TiCoGe2S8 [C2]; ML-r2SCAN+rVV10; m_h*: 2.07 mₑ
ordered Mg0.5Zn0.25Hg0.25Te [R-3m]; ML-DFT (r2SCAN); direction-averaged phonon thermal conductivity of the isotopically pure crystal at 300 K from the Boltzmann transport equation with r2SCAN: 1.07 W/(m K)
C14H11BrN2O4 [P-1], F_O; an ML model of the study of a defect (r2SCAN, against HSE06's band edges) (remark: further charges may be stable); E_form (mid-gap Fermi level, growth conditions favoring the defect): 1.35 eV
B16H10Cl4O4 [P-1]; ML-r2SCAN+rVV10; m_h*: 7.2 mₑ
LiUF6 [R3]; ML-r2SCAN+U and HSE06; ε_∞: 2.21
MoO2 (molybdenum dioxide) [Pa-3], (100) surface plane; ML-RPBE; adsorption energy of atomic hydrogen at the GGA-RPBE level: -0.06 eV
Y5PdSe4 [C2/m]; ML-DFT (r2SCAN); shear modulus of elasticity: 38.8 GPa
Pb2NiZrS4 [P-42m]; ML-hybrid DFT (HSE06); ε_∞: 11.0